# Machine-learning estimates for real and hypothetical materials

With ML-r2SCAN+rVV10, we obtain for cubic Cd3HgSe4 [P-43m] an orientation-averaged linear expansion coefficient α(300 K) of 3.3 ppm/°C. Calculations on trigonal Nb3V4W2 [P-3m1] with ML-r2SCAN yield an intraband plasma frequency of 5.11 eV.